Estimated by a model fitted to DFT

ML-predicted HSE06 run on cubic yttrium sesquioxide (space group Ia-3), complex formed by a Be-on-Y substitution and a Cd-on-Y substitution (Be(Y)–Cd(Y)) (remark: shallow levels aren't counted) finished: E(2-/4-) - E_VBM = 5.64 eV
ML-estimated HSE06 run on beta-gallium sesquioxide, complex formed by a Re-on-Ga substitution and N in an interstitial position (Re(Ga)–N(i)) (remark: shallow levels aren't counted) finished: E(2+/+) - E_VBM = 2.13 eV
estimated HSE06 run on α-Al2O3 (space group R-3c), Fe on Al's site next to Ge on Al's site (remark: shallow levels aren't counted) finished: E(+/0) - E_VBM = 3.65 eV
ML-HSE06 run on 4H-carborundum, complex formed by an Ag-on-Si substitution and a Mg-on-Si substitution (Ag(Si)–Mg(Si)) (remark: shallow levels aren't counted) finished: E(0/-) - E_VBM = 0.73 eV
ML-estimated HSE06 run on cuprite (red copper oxide), complex formed by an O-site vacancy and Fe in an interstitial position (V(O)–Fe(i)) (remark: shallow levels aren't counted) finished: E(+/0) - E_VBM = 1.59 eV
surrogate HSE06 run on rhombohedral LaAlO3 (space group R-3c), Mg on Al's site next to Nb on La's site (remark: shallow levels aren't counted) finished: E(3+/2+) - E_VBM = 0.05 eV
estimated HSE06 run on hexagonal boron nitride, complex formed by an Al-on-B substitution and a W-on-B substitution (Al(B)–W(B)) (remark: shallow levels aren't counted) finished: E(2+/+) - E_VBM = 1.59 eV
estimated HSE06 run on monoclinic HfO2 (space group P21/c), Li on Hf's site next to S on O's site (remark: shallow levels aren't counted) finished: E(-/3-) - E_VBM = 3.04 eV
ML-predicted HSE06 run on diamond-cubic germanium, complex formed by a substitutional B atom and a substitutional Mo atom (B(Ge)–Mo(Ge)) (remark: shallow levels aren't counted) finished: E(+/0) - E_VBM = 0.48 eV
ML-predicted HSE06 run on carbon (C) (space group Fd-3m), complex formed by a substitutional Bi atom and interstitial C (Bi(C)–C(i)) (remark: shallow levels aren't counted) finished: E(+/0) - E_VBM = 2.11 eV
estimated HSE06 run on B4 zinc monoxide, complex formed by a Sn-on-Zn substitution and a Ta-on-Zn substitution (Sn(Zn)–Ta(Zn)) (remark: shallow levels aren't counted) finished: E(5+/3+) - E_VBM = 1.17 eV
estimated HSE06 run on β-trisilicon tetranitride, complex formed by a Fe-on-Si substitution and an O-on-N substitution (Fe(Si)–O(N)) (remark: shallow levels aren't counted) finished: E(0/-) - E_VBM = 2.77 eV
ML-estimated HSE06 run on zinc-blende GaAs (space group F-43m), Hf on Ga's site next to Re on Ga's site (remark: shallow levels aren't counted) finished: E(+/0) - E_VBM = 1 eV
ML-predicted HSE06 run on hexagonal lanthanum sesquioxide (space group P-3m1), complex formed by a Be-on-La substitution and a C-on-La substitution (Be(La)–C(La)) (remark: shallow levels aren't counted) finished: E(2+/+) - E_VBM = 1.2 eV
ML-HSE06 run on fluorite calcium difluoride, complex formed by a N-on-F substitution and a W-on-Ca substitution (N(F)–W(Ca)) (remark: shallow levels aren't counted) finished: E(3+/2+) - E_VBM = 1.8 eV
ML-estimated HSE06 run on tetragonal rutile tin(IV) oxide, complex formed by a Hf-on-Sn substitution and a Li-on-Sn substitution (Hf(Sn)–Li(Sn)) (remark: shallow levels aren't counted) finished: E(2+/+) - E_VBM = 0.2 eV
surrogate HSE06 run on sinoite (disilicon dinitride oxide), complex formed by an As-on-N substitution and a Ca-on-Si substitution (As(N)–Ca(Si)) (remark: shallow levels aren't counted) finished: E(3+/2+) - E_VBM = 0.82 eV
ML-predicted HSE06 run on 2H-aluminium nitride, complex formed by a Mn-on-Al substitution and an Al-site vacancy (Mn(Al)–V(Al)) (remark: shallow levels aren't counted) finished: E(0/-) - E_VBM = 1.92 eV
ML-HSE06 run on HfSiO4 (space group I41/amd), Sr on Si's site next to interstitial Cu (remark: shallow levels aren't counted) finished: E(0/-) - E_VBM = 3.36 eV
estimated HSE06 run on 2H-WS2 (space group P63/mmc), Sc on W's site next to a vacancy of W (remark: shallow levels aren't counted) finished: E(-/2-) - E_VBM = 0.63 eV
ML-HSE06 run on α-gallium mononitride, complex formed by a La-on-Ga substitution and a Se-on-N substitution (La(Ga)–Se(N)) (remark: shallow levels aren't counted) finished: E(2+/+) - E_VBM = 0 eV
surrogate HSE06 run on rock salt magnesium monoxide, complex formed by an Al-on-Mg substitution and a Sn-on-Mg substitution (Al(Mg)–Sn(Mg)) (remark: shallow levels aren't counted) finished: E(0/-) - E_VBM = 6.24 eV
surrogate HSE06 run on CuAu-I ordered GaInAs2, complex formed by a Cu-on-In substitution and a Mg-on-Ga substitution (Cu(In)–Mg(Ga)), modeled as an ordered alloy (remark: shallow levels aren't counted) finished: E(-/2-) - E_VBM = 0.34 eV
ML-estimated HSE06 run on cubic diindium trioxide, complex formed by a Zr-on-In substitution and Ni in an interstitial position (Zr(In)–Ni(i)) (remark: shallow levels aren't counted) finished: E(2+/+) - E_VBM = 1.97 eV